| Formula | Functional | Remark | Work of interfacial separation per unit area [J m-2] |
|---|---|---|---|
| CuAu(101)/Y-terminated YB2(11−21) stack | ML-r2SCAN+rVV10 | this method failed a lab check | 2.51 |
| TiN(001)/CaWO4(112) stack | ML-r2SCAN+rVV10 | this method failed a lab check | 0.83 |
| CuPd(110)/Mg-terminated MgB2(0001) stack | ML-r2SCAN+rVV10 | this method failed a lab check | 3.45 |
| Mg(0001)/Y2SiO5(001) stack | ML-r2SCAN+rVV10 | this method failed a lab check | 0.85 |
| Cr(110) on Ni2Si(210) (Co2Si structure) | ML-r2SCAN+rVV10 | this method failed a lab check | 4.24 |
| Cu(001)/LaPO4(001) stack | ML-r2SCAN+rVV10 | this method failed a lab check | 0.76 |
| Ga(010) on CoSi2(111) (fluorite structure) | ML-r2SCAN+rVV10 | this method failed a lab check | 2.40 |
| Co(0001)/Al-terminated V2AlC(0001) stack | ML-r2SCAN+rVV10 | this method failed a lab check | 4.07 |
| Pb(001)/RhSi(001) stack | ML-r2SCAN+rVV10 | this method failed a lab check | 1.35 |
| CuPd(110) on NbB(111) (CrB structure) | ML-r2SCAN+rVV10 | this method failed a lab check | 3.95 |
| Ta(110)/TiSi(210) stack | ML-r2SCAN+rVV10 | this method failed a lab check | 4.02 |
| Na(110)/HfSi(210) stack | ML-r2SCAN+rVV10 | this method failed a lab check | 1.09 |
| Cu3Au(111) on ZrN(001) (rock salt structure) | ML-r2SCAN+rVV10 | this method failed a lab check | 2.39 |
| Fe(110)/Ti-terminated Ti3SiC2(0001) stack | ML-r2SCAN+rVV10 | this method failed a lab check | 4.79 |
| Co(0001) on W2B(101) (CuAl2 structure) | ML-r2SCAN+rVV10 | this method failed a lab check | 4.86 |
| Pt(001) on B-ended YB2(0001) (aluminium diboride structure) | ML-r2SCAN+rVV10 | this method failed a lab check | 5.32 |